Estimates from a network trained on simulations for real and hypothetical materials (not first-principles results)

With ML-r2SCAN+rVV10, we obtain for the cubic PbTe(100)/rhombohedral Al2O3(01-12) interface (remark: this method failed a lab check) an interface separation energy of 0.5 J m⁻².

With ML-r²SCAN, we obtain for a dilute Cu impurity in face-centered cubic Pt a heat of solution with respect to the pure elemental solute of -0.4 eV.

Calculations on the (100) surface of Zr3CuPd3 (Cmcm) with ML-r²SCAN yield a workfunction of 4.1 eV.

With ML-r²SCAN, we obtain for a (010)-oriented surface of triclinic BO3S3Y3 (No. 2) a surface energy of 0.7 J m⁻².

Calculations on tetragonal Nb2SSc2Ti (No. 129) with ML-GGA-PBEsol yield a bulk modulus of 105 GPa.

Calculations on amorphous Si59Al34Ge7 oxide with ML-r²SCAN (remark: a learned potential made the glass) yield a zero-frequency dielectric constant of 5.0.

With ML-r2SCAN+rVV10, we obtain for the TaCdTe2 bilayer (remark: this method failed a lab check) a separation work of 0.38 J m⁻².

Calculations on a (021)-oriented surface of monoclinic CGaW2 (No. 9) with an ML model of the study of adsorption in HSE06 (starting from r2SCAN's structures) yield a HSE06-calculated chlorine adsorption energy ΔE_Cl of -1.7 eV.